Estimates, from a fitted model

# ML-estimated bandgap [eV]; ML-estimated shear modulus μ [GPa]; ML-estimated formation enthalpy per atom [eV/atom]; ML-estimated Debye temperature [K]
CaCl₁.₈N₀.₂O₄ = 3.72 13.4 -1.0 269
EuCdSnS₄ = 2.22 19.3 -1.2 223
BiSCl₀.₉I₀.₁ = 1.82 14.7 -0.67 162
Ba₂DyO₆Re = 0.97 69 -2.9 396
Rb₂Sc₃AgTe₆ (C2/c, no. 15) = 1.05 17.9 -1.3 181
CuLaTe₁.₄Se₀.₆ = 0.90 29.5 -1.3 226
Rb₂CdGe₃Se₈ = 2.24 10.8 -0.70 165
K₃Ga₅Ge₇Te₂₀S₃ = 1.14 11.6 -0.43 167
Cs2Cd3Te2S2 = 2.67 11.0 -0.9 141
Pt(CN)2 = 3.25 13.0 0.29 199
Ba₃YGaS₆ = 3.02 26.8 -2.1 256
Sb₂Pb₃S₂Cl₈ = 2.68 11.3 -1.0 160
LaSrCuS3 = 2.44 30.1 -2.0 281
Rb₂Ge(AsS₃)₂ = 2.19 10.1 -0.69 193
VCu₁₂.₉Ag₀.₁Ge₃S₁₆ = 1.46 29.8 -0.43 319
Tb₀.₃₃Ga₁.₆₇Te₂S = 1.31 18.6 -0.8 208
Ba₀.₇Sr₁.₃MgWO₆ = 3.54 78 -3.0 442
NaMg₂GaS₄ = 3.96 18.3 -1.4 319
CsTbSiS3.96O0.04 = 3.61 14.5 -1.7 207
Pb0.05Cd0.95I2 = 3.26 8.6 -0.68 123
Al₁.₉₆Fe₀.₀₄O₃ = 5.19 141 -3.4 958
InP0.3Sb0.7 = 0.29 25.0 -0.20 223
Zn₀.₁Cu₀.₉O = 1.58 30.9 -0.8 334
P₅Zn₄O₁₃ = 5.62 29.8 -2.1 378